These calculated values have been blurred a little, so none is exact

| Formula | Space group | Case | Theory | Remark | Result |
|---|---|---|---|---|---|
| monoclinic HfO2 | - | interstitial Li beside La in place of one Hf atom | approximate HSE06 | some electrons of La_Hf–Li_i(-2) may be the host's own; some electrons of Li_i(-1) may be the host's own | association energy for La_Hf(-1) + Li_i(-1) → La_Hf–Li_i(-2) -0.05 eV |
| monoclinic ZrO2 | P21/c | interstitial H atom adjacent to a vacant Zr site | approximate HSE06 | the host may rearrange around v_Zr–H_i(0); the host may rearrange around v_Zr(0); v_Zr can rearrange into a lower defect | neutral binding energy 4.46 eV |
| diamond cubic Si | - | C substituting for Si next to Te in place of one Si atom | approximate HSE06 | - | binding energy evaluated at the valence band's top -0.14 eV |